Properties predicted by machine learning for known or invented materials

compound  space group  theory  Debye temperature [K]
monoclinic Sr<sub>7</sub>Ca<sub>2</sub>Zr<sub>3</sub>SbPd<sub>6</sub>  Cm, #8  ML-DFT-r2SCAN  192
trigonal FeNiCaF<sub>6</sub>  P-31c, #163  ML-r2SCAN+U  408
rhombohedral Zr<sub>7</sub>Zn<sub>8</sub>TcPd<sub>2</sub>  R-3m, #166  ML-DFT-r2SCAN  340
tetragonal Hf<sub>2</sub>WAu  P4/mmm, #123  ML-DFT-r2SCAN  232
ScHf3Ir12  P4/mmm  ML-DFT-r2SCAN  375
monoclinic CoV<sub>2</sub>As<sub>4</sub>  C2/m, #12  ML-DFT-r2SCAN  443
orthorhombic FePd<sub>2</sub>Al<sub>2</sub>  Immm, #71  ML-DFT-r2SCAN  378
orthorhombic Pd<sub>2</sub>PtMn<sub>4</sub>  Cmmm, #65  ML-DFT-r2SCAN  336
CaYAl  P63/mmc  ML-DFT-r2SCAN  364
tetragonal Ag<sub>4</sub>PdPt<sub>2</sub>Rh  P4/mmm, #123  ML-DFT-r2SCAN  253
tetragonal La<sub>2</sub>MgSc<sub>3</sub>Ga<sub>4</sub>  P-4m2, #115  ML-DFT-r2SCAN  307
Al10V5Cr5Co2  P4/mmm  ML-DFT-r2SCAN  560
NbSe5  P21/m  ML-r2SCAN+rVV10  191
orthorhombic HfMgTi<sub>2</sub>Fe<sub>4</sub>Au<sub>2</sub>  Cmmm, #65  ML-DFT-r2SCAN  293
microcline (KAlSi<sub>3</sub>O<sub>8</sub>)  -  ML-DFT-r2SCAN  500
monoclinic MgCo<sub>2</sub>Ge<sub>2</sub>  C2/m, #12  ML-DFT-r2SCAN  408
orthorhombic BaCa<sub>2</sub>Zn<sub>4</sub>  Immm, #71  ML-DFT-r2SCAN  184
trigonal CaAuRh<sub>2</sub>Ga<sub>2</sub>  P-3m1, #164  ML-DFT-r2SCAN  280
Ag2TaSe4  P-42m  ML-r2SCAN+rVV10  118
Sc2Ru  Cmcm  ML-DFT-r2SCAN  367
cubic CrCoRuSn  F-43m, #216  ML-DFT-r2SCAN  378
tetragonal Ba<sub>9</sub>Hf<sub>3</sub>SnO<sub>32</sub>  P4<sub>2</sub>/nmc, #137  ML-DFT-r2SCAN  338
Ti3MnIr2Zn2Al  Amm2  ML-DFT-r2SCAN  377
monoclinic CaCu(SO<sub>3</sub>)<sub>2</sub>  P2<sub>1</sub>/c, #14  ML-DFT-r2SCAN  399